Values estimated by a neural network for real and hypothetical materials (not simulated directly).

Nb4Zn2CN (#164)
functional: ML-r2SCAN meta-GGA
states at Fermi level: 0.37 per eV per atom

Sr6As2NAl (P21/c)
functional: ML-r2SCAN+rVV10
states at Fermi level: 0.18 per eV per atom